Estimated by a model fitted to DFT

We ran surrogate r2SCAN+rVV10 on R-3c InF3(01-12) on Pbcn MgNb2O6(100) and found that its work of separation is 1.02 J/m².
We ran surrogate r2SCAN+rVV10 on the orthorhombic PdGe (011)/tetragonal NiF$_{2}$ (101) interface (remark: this method failed a lab check: work of separation) and found that its work of separation is 0.62 J/m².